Crystal	Functional	Remark	Result
Hg0.5Mg0.5Se/In0.9375Al0.0625As on ZnTe(001)	ML-HSE06+SOC	this method failed a lab check	ΔE_c (In0.9375Al0.0625As relative to Hg0.5Mg0.5Se) -0.15 eV
AlGaP (Al content 93.75%)/AlGaAs (Al content 43.75%) interface, strained to AlP (001)	ML-HSE06+SOC	this method failed a lab check	ΔE_c (Al0.4375Ga0.5625As relative to Al0.9375Ga0.0625P) 0.42 eV
In0.3125Ga0.6875As0.1875Sb0.8125/GaSb interface, strained to GaSb (001)	ML-HSE06+SOC	this method failed a lab check	ΔE_c (GaSb relative to In0.3125Ga0.6875As0.1875Sb0.8125) 0.31 eV
AlGaAs (Al content 12.5%)/CdS0.375Se0.5Te0.125 interface, strained to GaSb (001)	ML-HSE06+SOC	this method failed a lab check	ΔE_c (CdS0.375Se0.5Te0.125 relative to Al0.125Ga0.875As) 0.00 eV
Si0.75Ge0.125Sn0.125/Si0.75Ge0.25 on Si0.0625Ge0.9375(110)	ML-HSE06+SOC	this method failed a lab check	ΔE_c (Si0.75Ge0.25 relative to Si0.75Ge0.125Sn0.125) -0.05 eV
In0.5625Ga0.4375As/InAs0.0625P0.9375 on In0.4375Ga0.5625As(001)	ML-HSE06+SOC	this method failed a lab check	ΔE_c (InAs0.0625P0.9375 relative to In0.5625Ga0.4375As) 0.29 eV
AlAsP (P content 75%)/Al0.3125Ga0.6875As0.25P0.75 interface, strained to GaAs (001)	ML-HSE06+SOC	this method failed a lab check	ΔE_c (Al0.3125Ga0.6875As0.25P0.75 relative to AlAs0.25P0.75) 0.30 eV
InAlN (In content 25%)/AlGaN (Al content 62.5%) interface, strained to AlN (10−10)	ML-HSE06+SOC	this method failed a lab check	ΔE_c (Al0.625Ga0.375N relative to In0.25Al0.75N) 0.77 eV
InGaN (In content 12.5%)/InGaN (In content 37.5%) interface, strained to GaN (0001)	ML-HSE06+SOC	this method failed a lab check	ΔE_c (In0.375Ga0.625N relative to In0.125Ga0.875N) -0.60 eV
In0.3125Ga0.6875P0.25Sb0.75/Al0.8125Ga0.1875As0.875Sb0.125 on InP(001)	ML-HSE06+SOC	this method failed a lab check	ΔE_c (Al0.8125Ga0.1875As0.875Sb0.125 relative to In0.3125Ga0.6875P0.25Sb0.75) 0.09 eV
In0.75Al0.125Ga0.125As/InAlAs (In content 68.75%) interface, strained to InP (001)	ML-HSE06+SOC	this method failed a lab check	ΔE_c (In0.6875Al0.3125As relative to In0.75Al0.125Ga0.125As) 0.24 eV
GaAs/Al0.375Ga0.625As0.875Sb0.125 interface, strained to GaP (001)	ML-HSE06+SOC	this method failed a lab check	ΔE_c (Al0.375Ga0.625As0.875Sb0.125 relative to GaAs) -0.15 eV
In0.9375Ga0.0625As0.9375P0.0625/InP0.625Sb0.375 on CdSe0.6875Te0.3125(110)	ML-HSE06+SOC	this method failed a lab check	ΔE_c (InP0.625Sb0.375 relative to In0.9375Ga0.0625As0.9375P0.0625) 0.41 eV
GaP/In0.75Al0.25As0.625P0.375 interface, strained to Zn0.125Mg0.875Se (110)	ML-HSE06+SOC	this method failed a lab check	ΔE_c (In0.75Al0.25As0.625P0.375 relative to GaP) 0.10 eV
In0.5625Ga0.4375P/Al0.625Ga0.375As0.5P0.5 on GaAs(110)	ML-HSE06+SOC	this method failed a lab check	ΔE_c (Al0.625Ga0.375As0.5P0.5 relative to In0.5625Ga0.4375P) 0.05 eV
InGaSb (In content 31.25%)/In0.125Al0.875As0.9375P0.0625 interface, strained to In0.375Al0.625Sb (001)	ML-HSE06+SOC	this method failed a lab check	ΔE_c (In0.125Al0.875As0.9375P0.0625 relative to In0.3125Ga0.6875Sb) 0.02 eV
InP/AlGaSb (Al content 37.5%) interface, strained to InP (001)	ML-HSE06+SOC	this method failed a lab check	ΔE_c (Al0.375Ga0.625Sb relative to InP) 0.60 eV
InPSb (Sb content 43.75%)/AlGaSb (Al content 37.5%) interface, strained to AlSb (001)	ML-HSE06+SOC	this method failed a lab check	ΔE_c (Al0.375Ga0.625Sb relative to InP0.5625Sb0.4375) 0.72 eV
Hg0.3125Cd0.6875S0.875Se0.125/MgSSe (Se content 75%) interface, strained to Hg0.4375Mg0.5625Se (001)	ML-HSE06+SOC	this method failed a lab check	ΔE_c (MgS0.25Se0.75 relative to Hg0.3125Cd0.6875S0.875Se0.125) 1.61 eV
AlAs0.125P0.875/Al0.1875Ga0.8125P on InAs(110)	ML-HSE06+SOC	this method failed a lab check	ΔE_c (Al0.1875Ga0.8125P relative to AlAs0.125P0.875) -0.17 eV
InP/In0.25Al0.6875Ga0.0625As0.875P0.125 interface, strained to In0.75Ga0.25Sb (001)	ML-HSE06+SOC	this method failed a lab check	ΔE_c (In0.25Al0.6875Ga0.0625As0.875P0.125 relative to InP) 0.35 eV
ZnSe/Cd0.0625Zn0.9375S on GaAs(001)	ML-HSE06+SOC	this method failed a lab check	ΔE_c (Cd0.0625Zn0.9375S relative to ZnSe) 0.06 eV
GaAsSb (Sb content 75%)/In0.6875Al0.3125As0.875Sb0.125 interface, strained to CdSe (110)	ML-HSE06+SOC	this method failed a lab check	ΔE_c (In0.6875Al0.3125As0.875Sb0.125 relative to GaAs0.25Sb0.75) -0.26 eV
ZnSe0.3125Te0.6875/InP on InP(001)	ML-HSE06+SOC	this method failed a lab check	ΔE_c (InP relative to ZnSe0.3125Te0.6875) -0.74 eV
AlAsP (P content 31.25%)/Al0.875Ga0.125As0.875P0.125 interface, strained to GaAs (001)	ML-HSE06+SOC	this method failed a lab check	ΔE_c (Al0.875Ga0.125As0.875P0.125 relative to AlAs0.6875P0.3125) 0.16 eV
AlPSb (Sb content 43.75%)/Al0.0625Ga0.9375As0.75Sb0.25 interface, strained to GaAs (110)	ML-HSE06+SOC	this method failed a lab check	ΔE_c (Al0.0625Ga0.9375As0.75Sb0.25 relative to AlP0.5625Sb0.4375) 0.31 eV
InGaAs (In content 68.75%)/AlGaAs (Al content 25%) interface, strained to InP (001)	ML-HSE06+SOC	this method failed a lab check	ΔE_c (Al0.25Ga0.75As relative to In0.6875Ga0.3125As) 0.53 eV
InGaP (In content 12.5%)/InAlP (In content 18.75%) interface, strained to GaP (001)	ML-HSE06+SOC	this method failed a lab check	ΔE_c (In0.1875Al0.8125P relative to In0.125Ga0.875P) -0.49 eV
AlAs/In0.875Ga0.125As0.4375P0.5625 interface, strained to AlSb (001)	ML-HSE06+SOC	this method failed a lab check	ΔE_c (In0.875Ga0.125As0.4375P0.5625 relative to AlAs) -0.53 eV
Al0.1875Ga0.8125As/AlP on AlAs0.625P0.375(001)	ML-HSE06+SOC	this method failed a lab check	ΔE_c (AlP relative to Al0.1875Ga0.8125As) -0.54 eV
InGaAs (In content 18.75%)/InAlP (In content 87.5%) interface, strained to Al0.6875Ga0.3125As (001)	ML-HSE06+SOC	this method failed a lab check	ΔE_c (In0.875Al0.125P relative to In0.1875Ga0.8125As) 0.23 eV
SiGe (Ge content 28.125%)/SiGe (Ge content 84.375%) interface, strained to Ge (110)	ML-HSE06+SOC	this method failed a lab check	ΔE_c (Si0.15625Ge0.84375 relative to Si0.71875Ge0.28125) 0.29 eV